Machine-learning estimates, not calculations

cubic diamond (carbon), N_C-O_C | ML-HSE06 hybrid DFT (remark: shallow levels aren't counted) | (+1/0) donor level above the valence band 2.21 eV
hexagonal La2O3 (P-3m1), W on La's site next to interstitial Fe | estimated HSE06 hybrid DFT (remark: shallow levels aren't counted) | (-3/-4) transition level above the valence band 5.25 eV
bixbyite yttrium sesquioxide, migration of the cobalt interstitial, q = +3 | ML-HSE06 hybrid DFT | migration barrier 1.57 eV
diamond-cubic germanium, Cᵢ-Oᵢ | ML-estimated HSE06 hybrid DFT | pairing energy (positive = bound) for Cᵢ× + Oᵢ× → (Cᵢ-Oᵢ)× 1.26 eV
WC-type tantalum(III) nitride, V_N-mediated Mg_N diffusion | surrogate r2SCAN meta-GGA | migration barrier 4.47 eV
zincblende boron nitride, migration of the cobalt interstitial, q = +3 | ML-r2SCAN meta-GGA | migration barrier 3.44 eV
α-aluminum(III) oxide (R3̄c), Mo_Al-Zr_Al | estimated HSE06 hybrid DFT (remark: shallow levels aren't counted) | (+3/+2) triple donor level above the valence band 2.14 eV
monoclinic hafnium(IV) oxide (P2₁/c), Cuᵢ-Naᵢ | ML-HSE06 hybrid DFT (remark: shallow levels aren't counted) | (+2/0) transition level above the valence band 4.53 eV